crystal & symmetry & method & imaginary part of the dielectric constant due to interband transitions at 1.25 eV \\
\hline
VPd2Pt8 & C2/m & ML-r2SCAN & 64 \\